Neural-network predictions for materials that may not exist (not simulated directly).

Calculations on rock-salt LuN (100) on a monoclinic Zn<sub>3</sub>Mo<sub>2</sub>O<sub>9</sub> (10-2) substrate with ML-r2SCAN+rVV10 (remark: this method failed a lab check) yield a work of separation per unit area of 1.1 J/m^2.

With ML-r2SCAN+rVV10, we obtain for AlB2-type YSi<sub>2</sub> (11-20) on a cubic TaN (100) substrate (remark: this method failed a lab check) a work of separation per unit area of 1.6 J/m^2.

With ML-r2SCAN+rVV10, we obtain for orthorhombic YCuS<sub>2</sub> (100) on a hexagonal Ru (10-10) substrate (remark: this method failed a lab check) a work of separation per unit area of 2.3 J/m^2.

Calculations on tetragonal Cs<sub>2</sub>HgO<sub>2</sub> (001) on a trigonal Te (10-10) substrate with ML-r2SCAN+rVV10 (remark: this method failed a lab check) yield a work of separation per unit area of 0.2 J/m^2.

Calculations on a R-3m RbLaS2 (10-14)/P63/mmc CuS (0001) stack with ML-r2SCAN+rVV10 (remark: this method failed a lab check) yield a work of separation per unit area of 0.9 J/m^2.

Calculations on bcc K (110) on an orthorhombic YGe<sub>3</sub> (001) substrate with ML-r2SCAN+rVV10 (remark: this method failed a lab check) yield a work of separation per unit area of 0.9 J/m^2.

With ML-r2SCAN+rVV10, we obtain for P63mc BeO(11-20) on Fm-3m CaF2(111) (remark: this method failed a lab check) a work of separation per unit area of 0.9 J/m^2.

With ML-r2SCAN+rVV10, we obtain for perovskite PrScO<sub>3</sub> (100) on a hexagonal PrBr<sub>3</sub> (10-10) substrate (remark: this method failed a lab check) a work of separation per unit area of 0.6 J/m^2.

With ML-r2SCAN+rVV10, we obtain for cubic SrPd<sub>2</sub> (111) on a rhombohedral Bi<sub>4</sub>Se<sub>3</sub> (0001) substrate (remark: this method failed a lab check) a work of separation per unit area of 1.6 J/m^2.

With ML-r2SCAN+rVV10, we obtain for cubic CdS (100) on an orthorhombic CoAsS (010) substrate (remark: this method failed a lab check) a work of separation per unit area of 0.9 J/m^2.

With ML-r2SCAN+rVV10, we obtain for cubic LaMg<sub>2</sub> (110) on a β-YSF (0001) substrate (remark: this method failed a lab check) a work of separation per unit area of 1.2 J/m^2.

Calculations on fcc Ni (111) on an orthorhombic Mo<sub>2</sub>C (101) substrate with ML-r2SCAN+rVV10 (remark: this method failed a lab check) yield a work of separation per unit area of 4.3 J/m^2.

Calculations on pyrite-type PdAs<sub>2</sub> (111) on a cubic BaSnO<sub>3</sub> (100) substrate with ML-r2SCAN+rVV10 (remark: this method failed a lab check) yield a work of separation per unit area of 1.5 J/m^2.

Calculations on fcc Ag (111) on a tetragonal TiGa<sub>3</sub> (101) substrate with ML-r2SCAN+rVV10 (remark: this method failed a lab check) yield a work of separation per unit area of 2.3 J/m^2.

Calculations on hexagonal BN (0001) on a tetragonal ZnGeP<sub>2</sub> (100) substrate with ML-r2SCAN+rVV10 (remark: this method failed a lab check) yield a work of separation per unit area of 0.3 J/m^2.

With ML-r2SCAN+rVV10, we obtain for R-3m Sb2Te3(0001) on Fm-3m Rh(111) (remark: this method failed a lab check) a work of separation per unit area of 1.9 J/m^2.

Calculations on rhombohedral BaSiF<sub>6</sub> (11-20) on a tetragonal MgF<sub>2</sub> (101) substrate, fit 2 with ML-r2SCAN+rVV10 (remark: this method failed a lab check) yield a work of separation per unit area of 0.6 J/m^2.

With ML-r2SCAN+rVV10, we obtain for hexagonal K<sub>3</sub>Bi (10-10) on a hexagonal WS<sub>2</sub> (0001) substrate (remark: this method failed a lab check) a work of separation per unit area of 0.3 J/m^2.

Calculations on rhombohedral RbLuO<sub>2</sub> (0001) on an orthorhombic YF<sub>3</sub> (101) substrate with ML-r2SCAN+rVV10 (remark: this method failed a lab check) yield a work of separation per unit area of 0.3 J/m^2.

Calculations on CsCl-type SmRh (100) on a cubic GaSb (110) substrate with ML-r2SCAN+rVV10 (remark: this method failed a lab check) yield a work of separation per unit area of 2.8 J/m^2.

With ML-r2SCAN+rVV10, we obtain for hexagonal CaP (10-10) on a rhombohedral SrCN<sub>2</sub> (11-20) substrate (remark: this method failed a lab check) a work of separation per unit area of 1.1 J/m^2.

With ML-r2SCAN+rVV10, we obtain for fcc Au (111) on a rhombohedral CsICl<sub>2</sub> (01-12) substrate (remark: this method failed a lab check) a work of separation per unit area of 0.5 J/m^2.

With ML-r2SCAN+rVV10, we obtain for cubic BeSe (110) on a cubic BaF<sub>2</sub> (111) substrate (remark: this method failed a lab check) a work of separation per unit area of 0.8 J/m^2.

Calculations on P-3m1 CaMg2As2(0001) on I4/mmm KAgO(110), fit 2 with ML-r2SCAN+rVV10 (remark: this method failed a lab check) yield a work of separation per unit area of 0.7 J/m^2.